# Properties predicted by machine learning for possibly hypothetical materials (not simulated directly)

crystal; space group; case; functional; IP [eV]
(011̄2) rhombohedral Ba₄Sr₈Pt₃O₁₈ surface; R3̄c, no. 167; from the bulk band edges; ML-r2SCAN; 2.61
(112̄0) trigonal CaNi₇S₈ surface; P3m1, no. 156; from the bulk band edges; ML-HSE06; 5.91
Li3OCl; Pm-3m; (111) surface, from the bulk band edges; ML-r2SCAN; 6.10
(0 0 1) tetragonal CaGeP₂ surface; I4̄2d, no. 122; from the bulk band edges; ML-r2SCAN; 4.59
(101̄0) trigonal Mn₄GeSe₂ surface; P3̄m1, no. 164; from the bulk band edges; ML-HSE06; 5.59
C16H12O5; P-1; (001) surface, from the bulk band edges; ML-HSE06; 5.85
BaSc2ZnO5; Pnma; (001) surface, from the bulk band edges; ML-r2SCAN; 4.69
(0 1 1̄) triclinic ZnB₆N₆ surface; P1̄, no. 2; from the bulk band edges; ML-r2SCAN; 4.45
(1 1 1̄) triclinic HfTiO₄ surface; P1̄, no. 2; from the bulk band edges; ML-r2SCAN; 7.57
Ca2Ac4Be6O15; C2/c; (10-1) surface, from the bulk band edges; ML-r2SCAN; 5.07
MgP6N12H4; Cmce; (100) surface, from the bulk band edges; ML-HSE06; 7.30
(0 0 1) monoclinic Zn₂Zr₂SbAs₃ surface; C2, no. 5; from the bulk band edges; ML-r2SCAN+rVV10; 4.78